Machine-learning estimates for possibly hypothetical materials.

formula & symmetry & method & predicted offset of the absorption onset above the band gap [eV] \\
\hline
C9H9Br3 & P-1 & ML-r²SCAN+rVV10 shifted to the HSE06 gap & 0.12 \\